A machine-learned model estimated all of the following values to approximate the stated functional; they are not calculations or measurements. Some random noise has been added.

For a system consisting of TiAl(101) in contact with baddeleyite-structured HfO₂(-111) across an interface containing 7.6e14 N atoms per square centimetre (remark: not checked against measurements), the surrogate r2SCAN relaxed film-substrate work of separation is 1.2 J m⁻².
Within the surrogate r2SCAN approximation, the relaxed interfacial work of separation for Sn(100) bonded to Mo-terminated SrMoO₃(001) with B at 2.1 atoms per nm² in between (remark: not checked against measurements) takes the value about 1.2 J m⁻².
For Nb₂O₅(111) covered first with a sheet density of 1.1e15 B atoms per cm² and then with Ag(001) (remark: this method failed a lab check: a work of adhesion's change between two substrates), the interfacial work of separation (both surfaces relaxed, impurity retained by the one that binds it more strongly) at the surrogate r2SCAN+rVV10 level of theory is 1.28 J m⁻².
Turning to the W(110)/Ti₂N(111) stack with S at a coverage of 0.53 ML between the layers (remark: not checked against measurements), the surrogate r2SCAN work of separation amounts to 1.28 J m⁻².
This section concerns WO₃(010) coated with Re(0001), with 4.5 atoms/nm² of F at the boundary (remark: this method failed a lab check: a work of adhesion's change between two substrates), whose separation energy per unit area (after relaxation, impurity kept on the side that minimizes the energy) in surrogate r2SCAN+rVV10 is 1.4 J m⁻².
Note that the surrogate r2SCAN impurity-modified work of separation for the Au(111)/zinc blende-structured SiC(110) junction incorporating 4.3 atoms/nm² of Ti (remark: not checked against measurements) is 2.2 J m⁻².
According to surrogate r2SCAN+rVV10, the interfacial work of separation (both surfaces relaxed, impurity retained by the one that binds it more strongly) for a layer of Tl(0001) on a substrate of MgF₂(101) with H at 7.9 atoms per nm² sandwiched between them (remark: this method failed a lab check: a work of adhesion's change between two substrates) equals 0.32 J m⁻².
We consider Ag(001) on tetragonal zirconia-structured ZrO₂(101) with a sheet density of 1.3e15 Cl atoms per cm² between them (remark: this method failed a lab check: a work of adhesion's change between two substrates), for which the surrogate r2SCAN+rVV10 work of separation (relaxed separated slabs minus the joined interface, per unit area, with the impurity on its preferred side) is about 0.41 J m⁻².
As for the TiN(001)-on-ZnTiO₃(10-14) interface carrying N at a dose of 1.1e15 cm^-2 (remark: not checked against measurements), the relaxed separation work with surrogate r2SCAN comes out at 0.1 J m⁻².
The value we adopt for the surrogate r2SCAN+rVV10 relaxed work of adhesion of Cu(111) in contact with LaScO₃(100) across an interface containing 5.1e14 F atoms per square centimetre (remark: this method failed a lab check: a work of adhesion's change between two substrates) is 1.86 J m⁻².
The surrogate r2SCAN functional places the relaxed work of separation (cost per unit area of detaching the film, with the impurity on the more favourable face) for Ag(111) on Ti-terminated Ti₅Si₃(0001) with 10.5 O atoms per square nanometre between them (remark: not checked against measurements) at 0.71 J m⁻².
The surrogate r2SCAN+rVV10 functional places the work of separation (relaxed, with the impurity staying on whichever surface gives the lower energy) for the interface between NiAl(110) and Sc₂O₃(110) containing 2.9e14 S atoms per square centimetre (remark: this method failed a lab check: a work of adhesion's change between two substrates) at 0.8 J m⁻².
The relaxed work of adhesion for polar orthorhombic hafnia-structured HfO₂(210) covered first with H impurities at 1.3e15 cm⁻² and then with RuAl(110) (remark: this method failed a lab check: a work of adhesion's change between two substrates), according to surrogate r2SCAN+rVV10, is about 1.1 J m⁻².
